Surrogate-model predictions

CdTe, +2 state of interstitial Hf atoms, zinc-blende by estimated HSE06 => migration enthalpy 1.28 eV
W (Im-3m), vacancy-mediated Ca diffusion, bcc, on W's site, paired with a vacancy of W by surrogate r2SCAN => activation energy for migration 2.06 eV
rock-salt TiN, Ag on N moving with a neighbouring V_N by estimated r2SCAN => energy barrier for diffusion (excluding formation) 3.67 eV
Y3Al5O12 (Ia-3d), N interstitial in charge state +1, garnet by ML-r2SCAN => migration barrier 1.22 eV